Machine-learning estimates for materials that may not exist (not simulated directly).

1. RbH2Mn2Cl7 in I4/mmm: ML-r²SCAN+rVV10 effective mass (holes) 6 m0
2. RbCuAsO4 in P21/c: ML-r²SCAN effective mass (holes) 13 m0